These calculated values have been blurred a little, so none is exact.

The approximate r2SCAN value of the energy relative to the main interface site (in place of Si, in the second atomic layer of Si) for the Si0.5Ge0.5/Si(110) heterostructure with an interfacial Ge or Si atom replaced by P (2D concentration of 1.19×10¹⁴ atoms per cm²) (remark: the alloy is an ordered stand-in) is 0.0 eV.
The activation energy of diffusion that approximate r2SCAN assigns to Mn migration by the vacancy mechanism in Ti (P63/mmc, hcp, on Ti's site, paired with a vacancy of Ti) is 2.67 eV.
The approximate HSE06 data give the segregation energy (from the interior of Si0.5Ge0.5) for the Si0.5Ge0.5/Si(111) heterostructure with an interfacial Ge or Si atom replaced by Ga (2D concentration of 1.95×10¹⁴ atoms per cm²) (remark: the alloy is an ordered stand-in) as about 0.0 eV.
Estimated segregation energy (from the interior of Si0.75Ge0.25) for the Si/Si0.75Ge0.25(001) heterostructure with C replacing an interfacial Ge or Si atom (2D concentration of 1.66×10¹⁴ atoms per cm²) (remark: the alloy is an ordered stand-in) (approximate HSE06): -0.1 eV.
For the electron barrier from the first layer into the second for In0.625Ga0.375As0.1875P0.8125/In0.875Al0.125As0.0625P0.9375 on InP(001), the approximate HSE06 + SOC value is about 0.26 eV.
For Hg dissolved in Pt at 500 K, the free energy of segregation to grain boundaries expected from approximate r2SCAN is -0.33 eV.
For reference, the approximate HSE06 binding energy (positive if they attract) (between neutral defects) for a Cl–Cl defect pair (Cl_Se–Cl_Se) in ZnSe (remark: the host may rearrange around Cl_Se–Cl_Se(0)) is 0.59 eV.
Approximate HSE06 + SOC predicts the hole barrier from the first layer into the second for In0.1875Al0.8125Sb/GaSb on GaSb(110) to be -0.33 eV.
System: Hf on In's site next to a vacancy of Ga in InGaZnO4 (P2/m, an ordered alloy) (remark: Hf_In–v_Ga(+2) can rearrange into a lower defect; the host may rearrange around Hf_In–v_Ga(+2); the host may rearrange around Hf_In–v_Ga(+1); Hf_In–v_Ga can rearrange into a lower defect); functional: approximate HSE06; transition level above valence band (+2/+1): 0.41 eV.
[approximate r2SCAN+rVV10 with HSE06 band edges] The hole barrier from the lower sheet into the upper for a bilayer with bismuth tellurobromide on top of bismuth telluroiodide (remark: this method failed a lab check: barrier for holes) is 0.62 eV.
Approximate r2SCAN (VASP, relaxed) puts the segregation energy from the bulk for selenium replacing germanium at site 3 (surrounded by 1 Ti and 4 Ge) in atomic plane 2 of sample 1 of an amorphous Ti0.50Ge0.50 contact on germanium at -1.75 eV.
For the segregation energy (from the interior of Si) for a substitutional Sn impurity (Ge or Si site) at the Ge-on-Si(111) interface (2D concentration of 1.95×10¹⁴ atoms per cm²), the approximate r2SCAN value is about -0.1 eV.
Question: For an Al–vacancy defect pair (Al_Mg–V_Mg) in MgO, what is the transition level above valence band (0/-1) in approximate PBE0? Answer: about 1.1 eV.
We report the approximate r2SCAN with HSE06 band edges electron barrier for Ru2B3 on c-BN(001) (remark: this method failed its lab check) as 3.00 eV.
This section concerns a F–F defect pair (F_O–F_O) in α-Al2O3 (R-3c), whose metastable transition level above valence band (0/-1) in approximate r2SCAN is about 7.28 eV.
Next is interstitial As diffusion in orthorhombic YF3 (1- charge state), where approximate HSE06 puts the migration barrier (in all three dimensions) at 0.93 eV.
